formula & space group & system & method & remark & result \\
\hline
glassy Se0.4Ge0.24Ag0.21Te0.15 & - & - & ML-r²SCAN+rVV10 & a learned potential made the glass & Young's modulus of elasticity 30 GPa \\
1L GaSe in contact with Ir(110) & - & - & ML-r²SCAN+rVV10 & - & unrelaxed work of separation W_sep 1.3 J m-2 \\
Se-doped Al at 750 K & - & - & ML-DFT (r2SCAN) & - & grain-boundary segregation free energy ΔG_seg -0.9 eV \\
hexagonal Si3N4(10-10) contacted by tetragonal Ni3P(100) & - & - & ML-r²SCAN+rVV10 with HSE06 band edges & this method failed a lab check & Schottky barrier to the conduction band 3.9 eV \\
glassy As0.6Se0.18S0.17Ga0.05 & - & - & an ML model of a learned potential & - & ρ 4.1 g/cm^3 \\
1L WSSe (S side down) in contact with Ru(10-11) & - & - & ML-r²SCAN+rVV10 with HSE06 band edges & this method failed a lab check & Schottky barrier to the conduction band 0.7 eV \\
glassy titanium lanthanum oxynitride (Ti0.59La0.41O0.521N0.85) & - & - & ML-r²SCAN with HSE06's shift & a learned potential made the glass; this method failed a lab check & estimated Tauc-plot optical bandgap 2.9 eV \\
Sr8IN4Cl3 & R-3m & - & ML-hybrid DFT (HSE06) & - & estimated band gap 2.8 eV \\
orthorhombic Nb2B3(010)/cubic LiCl(100) interface & - & - & ML-r²SCAN+rVV10 & this method failed a lab check & work of interfacial separation 0.7 J m-2 \\
Zr2IrPt3Si4 & P-4m2 & - & ML-DFT (r2SCAN) & - & ħω_p 3.5 eV \\
InHgTePd6C & Pm-3m & - & ML-DFT (r2SCAN) & - & incompressibility 142 GPa \\
glassy Sr0.55Ti0.27Hf0.14Ta0.04O1.47 & - & - & ML-r²SCAN+rVV10 & a learned potential made the glass & ρ 5.1 g/cm^3 \\
La2S5 & Pbcn & - & ML-r²SCAN+rVV10 & - & incompressibility 69 GPa \\
ScGa2 on InAlAs2(001) & - & - & ML-DFT (r2SCAN) & - & specific interfacial energy 0.2 J m-2 \\
CuAl & C2/m & (51-1) face & ML-r²SCAN+rVV10 & - & work function Φ 4.6 eV \\
BaScCo4P4 & P4/mmm & - & ML-DFT (r2SCAN) & - & ħω_p 3.7 eV \\